Estimates, from a fitted model

ML-estimated static dielectric constant ε_s:
aluminum monoxide (AlO) is 7.6
aluminum scandium nitride (Al0.78Sc0.22N) is 13.4
Y2MnZnO6 is 18.0
barium zinc gold chloride (BaZnAuCl7) is 6.3
technetium tungsten oxide (Tc6WO23) is 9.8
Ca2Ni(ClO)2 is 9.7
MnCa2Se2O8 is 9.1
potassium nickel oxide (KNiO3) is 9.0
P0.54As0.46F5 is 3.53
Nb2Sm2O7Br2 (C2/m, monoclinic) is 18.2
lead tin titanium oxide (PbSn0.3Ti0.7O3) is 408
strontium calcium niobium oxide (Sr3CaNb2O9) (P-3m1, trigonal) is 37.5
palladium scandium sulfide (PdSc2S4) is 15.0
HfTa2PbS8 is 57
yttrium gadolinium oxide (YGdO3) is 20.0
LaGdO3 is 28.3
Pd2Si7O16 is 4.90
In2Yb2Lu2Si6O21 is 9.0
Sr3Zr2MoO9 is 28.8
O8SiY4 is 12.8
platinum lead oxide (PtPbO4) is 15.4
SrIrGe3O9 is 9.2
Ce0.018Ba1.2Ca0.8HoNbO6.04 is 35.8
Re0.5W0.5O3 is 55